Machine-learning estimates, not calculations

Q: What does ML-HSE06 hybrid DFT give for a Nb–H defect pair (Nb$_{Al}$–H$_{i}$) in w-aluminium nitride?
A: The E$_b$ ((Nb$_{Al}$-H$_{i}$)$^{×}$ from Nb$_{Al}^{•}$ + H$_{i}$′, > 0 is attractive) is 1.55 eV.

Q: What does estimated HSE06 hybrid DFT give for an In–Nb defect pair (In$_{Hf}$–Nb$_{Hf}$) in monoclinic hafnium(IV) oxide in P2$_1$/c?
A: The E$_b$ (Fermi level at the host's own trapped hole's level, > 0 is attractive) is -0.12 eV.

Q: What does surrogate HSE06 hybrid DFT give for a F–Cl defect pair (F$_{Si}$–Cl$_{i}$) in elemental silicon-I?
A: The E$_b$ ((F$_{Si}$-Cl$_{i}$)$^{•}$ from F$_{Si}^{×}$ + Cl$_{i}^{•}$, > 0 is attractive) is 2.21 eV.

Q: What does ML-predicted HSE06 hybrid DFT give for a Co–Co defect pair (Co$_{i}$–Co$_{i}$) in alpha-aluminum(III) oxide in R$\bar{3}$c?
A: The E$_b$ ((Co$_{i}$-Co$_{i}$)′ from Co$_{i}$′ + Co$_{i}^{×}$, > 0 is attractive) is 1.09 eV.

Q: What does estimated HSE06 hybrid DFT give for Ga on Zr's site next to a vacancy of Zr in monoclinic ZrO2 in P21/c?
A: The E$_b$ ((Ga$_{Zr}$-V$_{Zr}$)$^{×}$ from Ga$_{Zr}^{×}$ + V$_{Zr}^{×}$, > 0 is attractive) is 1.01 eV.

Task: estimate the ML-estimated HSE06 hybrid DFT result for Nb on Ga's site next to S on As's site in zinc-blende GaAs in F-43m.
Answer: E$_b$ (Fermi energy at the valence band edge, > 0 is attractive) -0.64 eV

Q: What does estimated HSE06 hybrid DFT give for a F–O defect pair (F$_{i}$–O$_{i}$) in α-quartz silicon(IV) oxide in P3$_2$21?
A: The E$_b$ (neutral defects, > 0 is attractive) is 1.91 eV.

Q: What does estimated HSE06 hybrid DFT give for a Mn–Ga defect pair (Mn$_{Ga}$–Ga$_{i}$) in beta-gallium sesquioxide in C2/m?
A: The E$_b$ ((Mn$_{Ga}$-Ga$_{i}$)$^{••••}$ from Mn$_{Ga}^{•}$ + Ga$_{i}^{•••}$, > 0 is attractive) is -0.59 eV.

Q: What does ML-predicted HSE06 hybrid DFT give for Te on O's site next to Ti on Zn's site in InGaZnO4 in P2/m (an ordered alloy)?
A: The E$_b$ (neutral defects, > 0 is attractive) is 0.04 eV.

Task: estimate the ML-HSE06 hybrid DFT result for F on O's site next to interstitial Cr in rutile GeO2 in P42/mnm.
Answer: E$_b$ (Fermi energy at the valence band edge, > 0 is attractive) -1.07 eV

Q: What does ML-estimated HSE06 hybrid DFT give for a B–Se defect pair (B$_{Si}$–Se$_{Si}$) in 4H-carborundum?
A: The E$_b$ (neutral defects, > 0 is attractive) is 2.56 eV.

Task: estimate the ML-HSE06 hybrid DFT result for Te on Ge's site next to interstitial Ge in diamond-cubic Ge in Fd-3m.
Answer: E$_b$ (neutral defects, > 0 is attractive) 0.57 eV